Machine-learning estimates for possibly hypothetical materials:

Q: What does ML-DFT-r2SCAN give for a neutral vacancy on the Si sublattice in BaSr$_{4}$Si$_{2}$Se$_{4}$ (P2$_{1}$/m) (silicon chemical potential at its upper limit)?
A: The E$_{f}$ is 1.34 eV.